Estimates from a network trained on simulations for real and hypothetical materials:

- C9H12Ta2O3Se [#2]: ML-r2SCAN+rVV10 mean electron mass 7.4 m_e
- Bi2K3CsO5 [#8]: ML-DFT-r2SCAN mean electron mass 1.64 m_e
- ordered AlTeI0.5Br0.5 [#8]: ML-r2SCAN+rVV10 mean electron mass 0.43 m_e
- Li3YBi2S6 [C2/m]: ML-DFT-r2SCAN mean electron mass 0.57 m_e
- Nb2OsPtSn2 [I-42d]: ML-DFT-r2SCAN mean electron mass 0.40 m_e
- VFeBa2O6 [#2]: ML-r2SCAN+U mean electron mass 6.3 m_e
- Zr3P6O17F8 [P21/m]: ML-r2SCAN+rVV10 mean electron mass 11.9 m_e
- VNbNp2O10 [#2]: ML-DFT-r2SCAN mean electron mass 4.5 m_e
- CsKH4 [Ccce]: ML-DFT-r2SCAN mean electron mass 0.69 m_e
- Cd2Ag2KCl7 [#139]: ML-r2SCAN+rVV10 mean electron mass 0.36 m_e
- C14H12CoF2S6 [#14]: ML-r2SCAN+rVV10 mean electron mass 12.0 m_e
- LiH28C31S3N3O2 [#2]: ML-r2SCAN+rVV10 mean electron mass 7.5 m_e